Surrogate-model predictions

The Lu_Al-Y_Al pair in α-Al2O3 was studied in ML-HSE06 (remark: shallow levels aren't counted), where its transition level for 0/-1 relative to the VBM equals 7.86 eV. The first-neighbour pair formed by the Si-on-Al substitution and substitutional Na on the Al site in rhombohedral LaAlO3 (R-3c) was studied in ML-predicted HSE06 (remark: shallow levels aren't counted), where its +1/0 charge-state transition energy above the VBM equals 0.85 eV. W on the Hf sublattice with C substituting for Hf as its nearest neighbour in polar orthorhombic HfO2 was studied in ML-predicted HSE06 (remark: shallow levels aren't counted), where its +2/+1 charge-state transition energy above the VBM equals 3.24 eV. Ca on Si's site next to Hf on Si's site in α-quartz SiO2 was studied in estimated HSE06 (remark: shallow levels aren't counted), where its thermodynamic 0/-1 level above the valence band equals 3.06 eV. A defect pair of the vanadium interstitial and tellurium on the nitrogen site in β-silicon nitride (P6_3/m) was studied in ML-HSE06 hybrid DFT (remark: shallow levels aren't counted), where its E(3+/2+) - E_VBM equals 1.55 eV. Y at a Zr site paired with an O interstitial in Hf0.5Zr0.5O2 in hafnia's polar orthorhombic form, with Hf and Zr in alternate (001) planes was studied in ML-estimated HSE06 (remark: shallow levels aren't counted), where its transition level for +2/+1 relative to the VBM equals 0.58 eV. Within estimated HSE06, a single Li interstitial adjacent to one N atom in place of a host C atom in diamond (remark: shallow levels aren't counted) is found to have a transition level above valence band (+1/0) of 2.31 eV. A complex of gallium on the antimony site and a nitrogen atom at an interstitial site in zinc-blende GaSb was studied in surrogate HSE06 (remark: shallow levels aren't counted), where its ε(+1/0) referenced to the valence band edge equals 0.12 eV. Cl on the O sublattice immediately neighbouring the Ti-on-Sn substitution in tetragonal rutile SnO2 was studied in ML-HSE06 (remark: shallow levels aren't counted), where its +2/+1 level relative to the VBM equals 0.21 eV. Within estimated HSE06, a single Na atom replacing Be adjacent to Sc substituting for Be in bromellite (BeO) (remark: shallow levels aren't counted) is found to have a +1/0 thermodynamic level (from VBM) of 0.73 eV. The I-on-O substitution next to C at a site normally held by O in quartz-type GeO2 was studied in ML-HSE06 (remark: shallow levels aren't counted), where its (+1/0) level measured from the valence band maximum equals 3.57 eV. Within ML-HSE06, Na on Zn's site next to Si on Te's site in ZnTe (F-43m) (remark: shallow levels aren't counted) is found to have a ε(0/-1) referenced to the valence band edge of 0.09 eV. Fe on In's site next to a vacancy of Ga in InGaZnO4 (P2/m) (an ordered alloy) was studied in ML-estimated HSE06 (remark: shallow levels aren't counted), where its ε(-2/-3) referenced to the valence band edge equals 1.8 eV. A vacancy on the Si site beside substitutional In on the Si sublattice in zinc-blende SiGe (an ordered alloy) was studied in ML-estimated HSE06 (remark: shallow levels aren't counted), where its -2/-3 level, VBM-referenced equals 1.06 eV. Zn at a Ga site next to a F atom at an interstitial site in β-Ga2O3 (C2/m) was studied in ML-estimated HSE06 (remark: shallow levels aren't counted), where its ε(-1/-2) above the valence band maximum equals 1.9 eV. Cl on O's site next to Hf on La's site in hexagonal La2O3 was studied in estimated HSE06 (remark: shallow levels aren't counted), where its thermodynamic charge transition level (+4/+2) from the valence band equals 0.49 eV. Within ML-HSE06, a Zn atom at an interstitial site beside Sn on the Zn site in wurtzite ZnO (remark: shallow levels aren't counted) is found to have a E(+4/+2) − E_VBM of 1.45 eV. Within estimated HSE06, a nearest-neighbor pair of a Cu atom at an interstitial site and Hf on the Zr site in zircon, ZrSiO4 (remark: shallow levels aren't counted) is found to have a +1/-1 charge-state transition energy above the VBM of 5.32 eV. Within ML-estimated HSE06, C on Ga's site next to N on Ga's site in wurtzite GaN (remark: shallow levels aren't counted) is found to have a +2/+1 level, VBM-referenced of 1.3 eV. Sb on Y's site next to a vacancy of Y in cubic Y2O3 was studied in estimated HSE06 (remark: shallow levels aren't counted), where its location of ε(-1/-3) above the valence band edge equals 3.98 eV. Within ML-estimated HSE06, a Cl interstitial beside a W atom occupying a Zr site in monoclinic ZrO2 (remark: shallow levels aren't counted) is found to have a position of the -1/-2 level above the VBM of 4.82 eV. A vacancy left by a missing Se atom and the Al-on-W substitution side by side in bulk 2H-WSe2 was studied in surrogate HSE06 (remark: shallow levels aren't counted), where its transition level for 0/-2 relative to the VBM equals 0.57 eV. Within ML-HSE06, the nearest-neighbour configuration of W occupying one Al site and the Ca-on-Al substitution in wurtzite AlN (remark: shallow levels aren't counted) is found to have a position of the +1/0 level above the VBM of 3 eV. A complex of Te on the F site and a V_Ca vacancy in fluorite CaF2 was studied in ML-HSE06 (remark: shallow levels aren't counted), where its ε(0/-1) referenced to the valence band edge equals 3.43 eV. Yttrium in place of one magnesium atom beside lithium replacing a magnesium atom in rock-salt MgO was studied in surrogate HSE06 (remark: shallow levels aren't counted), where its thermodynamic charge transition level (+1/0) from the valence band equals 0.05 eV. A complex of B in place of one In atom and a Cl_i interstitial in In0.5Ga0.5As, with In and Ga in alternate (001) planes (the real alloy is mostly random) was studied in ML-estimated HSE06 (remark: shallow levels aren't counted), where its location of ε(0/-1) above the valence band edge equals 0.51 eV. Within ML-HSE06, the nearest-neighbour configuration of substitutional As on the B site and the In-on-B substitution in h-BN (P63/mmc) (remark: shallow levels aren't counted) is found to have a ε(-1/-2) − E_V of 5.08 eV.